Q: What does ML-HSE06 + SOC give for Al0.625Ga0.375As0.25P0.75/AlP on GaAs0.5P0.5(001) (remark: this method failed a lab check)?
A: The valence band offset of Al0.625Ga0.375As0.25P0.75 with respect to AlP is 0.4 eV.